These calculated values have been blurred a little, so none is exact

approximate HSE06 predicts that the N-on-O substitution next to a single Ta atom replacing Hf in monoclinic HfO2 has a +3/0 transition level relative to the CBM (downward) of 4.38 eV.
approximate HSE06 predicts that C at a site normally held by O in the first coordination shell of one F atom in place of a host O atom in beta-Ga2O3 (remark: the host may rearrange around C_O–F_O(+3); the host may rearrange around C_O(+2)) has a binding energy (positive if they attract) (C_O(+2) + F_O(+1) → C_O–F_O(+3)) of -0.23 eV.